According to ML-DFT (r2SCAN), ordered Hf0.5Ti0.5RhSb in Pm has a high-frequency dielectric constant ε_∞ of 16.2.

According to ML-DFT (r2SCAN), Cu2HgF6 in Immm has an estimated band gap of 1.33 eV.

At the ML-hybrid DFT (HSE06) level, a neutral O vacancy in Sr2CO4 in Pnma (O-rich) shows a formation energy of 4.91 eV.

According to ML-DFT (r2SCAN), CdSe2 in Pa-3 has a high-frequency dielectric constant ε_∞ (r2SCAN) of 8.9.

At the ML-DFT (r2SCAN) level, Ba10Zn2Pd6Pt3W in Cmc21 shows a B_0 of 34.7 GPa.

At the ML-RPBE level, the (0 1 0) face of HfRu2Pt3O12 in Cmmm shows a RPBE E_ad(CO) of -1.25 eV.

According to ML-DFT (r2SCAN), CrFe on a-HfO2 (remark: a learned potential made the glass; this method failed a lab check) has an EWF of 4.03 eV.

At the ML-DFT (r2SCAN) level, a-SiO2/(Zr,Sr)O_x/a-HfO2 (Zr:Sr = 75:25 in the interlayer) (remark: a learned potential made the glass; this method failed a lab check; the HfO2 is largely crystalline) shows a ΔV_th of -0.417 V.

At the ML-DFT (r2SCAN) level, LaCo2 in P6/mmm shows a shear modulus of elasticity of 33.6 GPa.

According to ML-r²SCAN+rVV10, ZnBe4Te5 in P31 has an electron band mass of 0.46 m0.

At the ML-DFT (r2SCAN) level, Pb at infinite dilution in face-centered tetragonal In shows a solution energy relative to the elemental solute of 0.27 eV.

According to ML-r²SCAN+rVV10, iron diphosphide (101) [Pnnm] on top of gallium germanium telluride (0001) [R-3m] (remark: this method failed a lab check) has an ideal work of separation (W_sep) of 0.52 J/m2.

At the ML-r²SCAN+U level, the interchange of one Cr atom and one Cu atom in CuCrF6 in R-3 (charge: 0) shows an antisite pair formation energy (nearby sites) of 1.06 eV.

At the ML-r²SCAN+rVV10 with HSE06 band edges level, a Cu_{Li} center in Rb2LiInP2 in Pm (remark: further charges may be stable) shows an E(+/0) - E_VBM of 0.32 eV.

At the ML model of the study of adsorption in HSE06+D4 (starting from r²SCAN+rVV10's structures) level, the (010) surface of Ti4MgN2 in Cmcm shows an energy of adsorption of hydrogen from D4-corrected HSE06 of -1.12 eV.

According to ML-r²SCAN with HSE06's shift, amorphous Ti69Nb24La7 oxide (remark: a learned potential made the glass; this method failed a lab check) has an estimated optical band gap (Tauc) of 4.08 eV.

According to ML-DD-RSH-CAM, a Ni_{Cu} center in NaCuHfSeS2 in Cmcm (remark: further charges may be stable) has an E(0/-) - E_VBM of 1.90 eV.

According to ML-DFT (r2SCAN), Cs2BaNb8O15 in Pmmm has an estimated band gap of 0.00 eV.

At the ML-DFT (r2SCAN) level, a V_{S}^0 center in BiGaCr2S6 in P21/m (S-rich) shows a formation energy of 2.24 eV.

At the ML-r²SCAN+rVV10 level, iridium(111) [Fm-3m] on top of rubidium calcium fluoride (110) [Pm-3m] (remark: this method failed a lab check) shows an ideal work of separation (W_sep) of 0.70 J/m2.

According to ML-DFT (r2SCAN), the (001) surface of Sc3Hf3Ti5 in C2/m has a work function φ of 3.46 eV.

According to ML-r²SCAN+U, the (-1 1 2) face of CaCr2(P2O7)2 in P-1 (from the bulk band edges) has an ionization potential of 7.38 eV.

At the ML-DFT (r2SCAN) level, Mg5Ag4 in P63/mcm shows a plasma energy ħω_p of 5.94 eV.

According to ML-DFT-PBEsol, MnCr6Fe2HIr3N2 in Pmm2 has a shear modulus of elasticity of 159 GPa.